Output of a DFT surrogate.

We ran ML-r2SCAN, quasi-harmonic to first order on Cu13 Mg3 [Amm2] and found that its mean linear thermal expansion at 300 K by r2SCAN is 16.5 10⁻⁶/K.